Estimated by a model fitted to DFT

hexagonal NiAs(10-11) covered by pyrite-type PdAs2(110) by surrogate r2SCAN+rVV10 -> ideal work of separation (W_sep) 1.84 J/m2
Pnma NdScO3(100) on Pnma YScO3(001) by surrogate r2SCAN+rVV10 -> ideal work of separation (W_sep) 3.04 J/m2